Learned estimates of DFT results for real and hypothetical materials (not first-principles results)

We ran ML-r2SCAN on a RhSb/H-terminated diamond(001) stack and found that its interface energy is 1.1 J/m².
We ran ML-RPBE on a (10-13)-oriented HfTi4Sn surface (P6/mmm) and found that its adsorption energy of H by RPBE is -1.1 eV.